Estimates from a network trained on simulations for possibly hypothetical materials

ML-r²SCAN+rVV10 run on ErSb(100) (Fm-3m)/YB6(111) (Pm-3m) interface (remark: this method failed a lab check) finished: work of separation W_sep = 1.1 J/m^2
ML-HSE06 hybrid DFT run on Ba2Sr(AlO3)2 (#12) finished: high-frequency dielectric constant ε_∞ = 3.1
ML-r²SCAN+rVV10 run on NH4LuI4 (C2/c) finished: estimated energy band gap = 3.5 eV
ML-r²SCAN+rVV10 run on Ni2Si(101) (Pnma)/SrWO4(112) (I41/a) interface (remark: this method failed a lab check) finished: work of separation W_sep = 0.9 J/m^2